Rough figures, taken from calculations and perturbed at random.

For a system consisting of V(Co)-mediated Zn(Co) diffusion in hcp cobalt metal, the approximate r2SCAN meta-GGA Arrhenius activation energy for diffusion is 2.4 eV.
Based on approximate r2SCAN meta-GGA, the interface segregation energy with respect to a bulk-like site in Al0.25Ga0.75N for substitutional O on the N site at the Al0.25Ga0.75N/GaN(0001) interface (at a coverage of 0.95 × 10¹⁴ atoms cm⁻²) is estimated at -0.03 eV.
System: the AlGaAs (31.25% Al)–In0.125Al0.625Ga0.25P heterointerface, (001) orientation, at the in-plane lattice constant of In0.3125Ga0.6875P; functional: approximate HSE06 with spin–orbit coupling; barrier height for holes going from Al0.3125Ga0.6875As to In0.125Al0.625Ga0.25P: 0.5 eV.
This section concerns the WP2/6H-SiC (0001) interface (remark: this method failed its lab check), whose electron barrier height in approximate r²SCAN with HSE06 band edges is 1.3 eV.
The short answer is that the approximate r2SCAN meta-GGA rigid work of separation for amorphous HfO2 with a crystalline HfNbN2 metal gate (remark: a learned potential made the glass) is 0.7 J/m².
Density functional theory with approximate r2SCAN meta-GGA puts the highest TS energy among impurity hops for Sn migration by the vacancy mechanism in SiC (P63mc, 4H, on Si's site, paired with a vacancy of Si, charge 0, unpaired electrons: 2) at about 4.75 eV.
The table lists the approximate r²SCAN+rVV10 ideal work of separation (W_sep) for Ni (111) on a SrZn2P2 (0001) substrate (remark: this method failed a lab check: work of separation) as about 2.15 J/m².
The approximate r²SCAN (VASP, relaxed, force limit: 0.01) prediction for the ΔΦBn of substitutional P on Si site 5 (1 Ti and 4 Si neighbours) in plane 1 of the a-Ti0.50Si0.50/Si contact (wide sample 6) is 0.0 eV.
The table lists the approximate r2SCAN meta-GGA grain boundary segregation free energy for Ta-doped Mo at 650 K as -0.27 eV.
The approximate r2SCAN meta-GGA rigid work of separation for Ag3W on amorphous ZrO2 (remark: a learned potential made the glass) is about 0.58 J/m².
The table lists the approximate HSE06 hybrid DFT binding energy Eb (neutral pair from neutral constituents, > 0 is attractive) for Ge on Si's site next to a vacancy of O in α-quartz SiO2 (P3221) as 1.62 eV.
The approximate HSE06 hybrid DFT number for the binding energy Eb (p-type limit, EF = Ev, > 0 is attractive) of interstitial F next to interstitial H in wurtzite GaN (P63mc) (remark: F_i–H_i(+2) can rearrange into a lower defect; F_i–H_i can rearrange into a lower defect; F_i can rearrange into a lower defect) is about -0.04 eV.
